These calculated values have been blurred a little, so none is exact

[approximate HSE06] o-hafnium dioxide (space group No. 29), strontium on the hafnium site neighboring tantalum on the hafnium site (remark: the host may rearrange around Sr_Hf–Ta_Hf(+2); the host may rearrange around Sr_Hf–Ta_Hf(+1)): (2+/+) defect level above the top of the valence band = 0.56 eV
[approximate HSE06] hexagonal gallium(III) nitride, carbon on the gallium site neighboring a vacant nitrogen site (remark: C_Ga–v_N can rearrange into a lower defect): (+/0) defect level above the top of the valence band = 3.1 eV
[approximate HSE06] m-zirconium oxide, germanium on the zirconium site neighboring hafnium on the zirconium site: (+/0) defect level above the top of the valence band = 0.46 eV
[approximate HSE06] α-quartz silicon dioxide, boron on the silicon site neighboring a vacant oxygen site: (+/0) defect level above the top of the valence band = 4.81 eV
[approximate HSE06] ordered Hf0.5Zr0.5O2 (space group No. 7), fluorine on the oxygen site neighboring strontium on the hafnium site, an ordered alloy: (-/3-) defect level above the top of the valence band = 5.99 eV
[approximate HSE06] wurtzite aluminium nitride (space group No. 186), yttrium on the aluminum site neighboring a vacant aluminum site (remark: Y_Al–v_Al can rearrange into a lower defect): (2-/3-) defect level above the top of the valence band = 3.22 eV
[approximate HSE06] diamond cubic elemental silicon, substitutional silver: (+/0) defect level above the top of the valence band = -0.26 eV
[approximate HSE06] α-aluminium oxide (space group No. 167), gallium on the aluminum site neighboring titanium on the aluminum site: (-/3-) defect level above the top of the valence band = 7.61 eV
[approximate HSE06] 4H-carborundum, phosphorus on the carbon site neighboring interstitial fluorine (remark: P_C–F_i(+2) is lower with its parts further apart): (2+/0) defect level above the top of the valence band = 0.57 eV
[approximate HSE06] beta-gallia (space group No. 12), fluorine on the oxygen site neighboring interstitial oxygen (remark: the host may rearrange around F_O–O_i(+1); F_O–O_i(-1) has rearranged away from the named sites): (+/-) defect level above the top of the valence band = 2.02 eV